ML-r2SCAN+rVV10 predicts that Ba(110) on Ta2C(0001) (anti-CdI2 structure) (remark: this method failed a lab check) has a wetting angle θ of 0 degrees.

ML-r2SCAN+rVV10 gives Co (0001) bonded to zinc blende-type SiC (110) (remark: this method failed a lab check) a wetting angle θ of 66 degrees.

ML-r2SCAN+rVV10 predicts that Cu (001) bonded to CaZrO3 (001) (remark: this method failed a lab check) has a wetting angle θ of 114 degrees.

ML-r2SCAN+rVV10 gives Bi(0001) on BeO(10−10) (wurtzite structure) (remark: this method failed a lab check) a wetting angle θ of 97 degrees.

ML-r2SCAN+rVV10 predicts that Ba (110) bonded to AlF3 (01−12) (remark: this method failed a lab check) has a wetting angle θ of 16 degrees.

ML-r2SCAN+rVV10 gives Zn(0001) on Sr-ended SrSnO3(010) (orthorhombic perovskite structure) (remark: this method failed a lab check) a wetting angle θ of 69 degrees.

ML-r2SCAN+rVV10 predicts that Ru(0001) on VB(101) (CrB structure) (remark: this method failed a lab check) has a wetting angle θ of 56 degrees.

ML-r2SCAN+rVV10 gives Na (110) bonded to Ta2O5 (111) (remark: this method failed a lab check) a wetting angle θ of 0 degrees.

ML-r2SCAN+rVV10 gives Sc (0001) bonded to LaOCl (001) (remark: this method failed a lab check) a wetting angle θ of 116 degrees.

ML-r2SCAN+rVV10 predicts that La (111) bonded to TaN-ended Ta2N (10−11) (remark: this method failed a lab check) has a wetting angle θ of 0 degrees.

ML-r2SCAN+rVV10 gives Pd (001) bonded to Mo2N (100) (remark: this method failed a lab check) a wetting angle θ of 35 degrees.

ML-r2SCAN+rVV10 gives TiAl (101) bonded to La-ended La2SiO5 (010) (remark: this method failed a lab check) a wetting angle θ of 112 degrees.

ML-r2SCAN+rVV10 gives La (001) bonded to CaO (110) (remark: this method failed a lab check) a wetting angle θ of 25 degrees.

ML-r2SCAN+rVV10 gives Ni (001) bonded to C49-type TiSi2 (111) (remark: this method failed a lab check) a wetting angle θ of 62 degrees.

ML-r2SCAN+rVV10 gives Cu3Au (111) bonded to rutile-type SiO2 (100) (remark: this method failed a lab check) a wetting angle θ of 141 degrees.

ML-r2SCAN+rVV10 predicts that Mo (110) bonded to Al-ended Ti2AlC (0001) (remark: this method failed a lab check) has a wetting angle θ of 74 degrees.

ML-r2SCAN+rVV10 gives Cu (111) bonded to BAs (110) (remark: this method failed a lab check) a wetting angle θ of 83 degrees.

ML-r2SCAN+rVV10 predicts that Sn (100) bonded to Si-ended W5Si3 (110) (remark: this method failed a lab check) has a wetting angle θ of 0 degrees.

ML-r2SCAN+rVV10 predicts that Cr (110) bonded to MgF2 (100) (remark: this method failed a lab check) has a wetting angle θ of 141 degrees.

ML-r2SCAN+rVV10 gives Au (001) bonded to La2SiO5 (−101) (remark: this method failed a lab check) a wetting angle θ of 116 degrees.

ML-r2SCAN+rVV10 predicts that Na (110) bonded to CoSi (110) (remark: this method failed a lab check) has a wetting angle θ of 0 degrees.

ML-r2SCAN+rVV10 gives Al3Sc (111) bonded to Ca-ended CaZrO3 (010) (remark: this method failed a lab check) a wetting angle θ of 103 degrees.

ML-r2SCAN+rVV10 predicts that AgMg (110) bonded to C-ended MoC (0001) (remark: this method failed a lab check) has a wetting angle θ of 0 degrees.

ML-r2SCAN+rVV10 gives AgMg(110) on WO3(−101) (monoclinic tungsten trioxide structure) (remark: this method failed a lab check) a wetting angle θ of 70 degrees.

ML-r2SCAN+rVV10 predicts that TiN(001) on LiGaO2(100) (β-NaFeO2 structure) (remark: this method failed a lab check) has a wetting angle θ of 84 degrees.

ML-r2SCAN+rVV10 predicts that Zr(0001) on Ta-ended Ta2N(10−11) (ε-Fe2N structure) (remark: this method failed a lab check) has a wetting angle θ of 2 degrees.

ML-r2SCAN+rVV10 predicts that V (110) bonded to ScB2 (10−11) (remark: this method failed a lab check) has a wetting angle θ of 64 degrees.

ML-r2SCAN+rVV10 predicts that Os (0001) bonded to Ta-ended Ta2AlC (0001) (remark: this method failed a lab check) has a wetting angle θ of 42 degrees.

ML-r2SCAN+rVV10 gives Pt (001) bonded to Mo2C (101) (remark: this method failed a lab check) a wetting angle θ of 33 degrees.

ML-r2SCAN+rVV10 predicts that Bi (0001) bonded to CaWO4 (112) (remark: this method failed a lab check) has a wetting angle θ of 90 degrees.

ML-r2SCAN+rVV10 predicts that Cu3Au (111) bonded to rutile-type TiO2 (100) (remark: this method failed a lab check) has a wetting angle θ of 127 degrees.

ML-r2SCAN+rVV10 predicts that Ni(111) on B-ended ReB2(0001) (rhenium diboride structure) (remark: this method failed a lab check) has a wetting angle θ of 56 degrees.